A fitted model's guesses for known or invented materials:

LaPrGe6H6O12 [Cc]
functional: ML-DFT-r2SCAN
isochoric specific heat at 298 K: 0.474 J/(g K)

ScNaGe2S6 [C2/c]
functional: ML-r2SCAN+rVV10
isochoric specific heat at 298 K: 0.553 J/(g K)